Machine-learning estimates for real and hypothetical materials (not calculations)

Compound  Space group  Case  Method  Remark  Result
Cl7P10I  P-31m  at 300 K  ML-DFT (r2SCAN)  -  isotopically pure lattice thermal conductivity 0.93 W/(m K)
bismuth(0001) on top of TiSi-terminated pentatitanium trisilicide (10−11)  -  -  ML-r2SCAN+rVV10  this method failed a lab check  work of separation 1.47 J/m²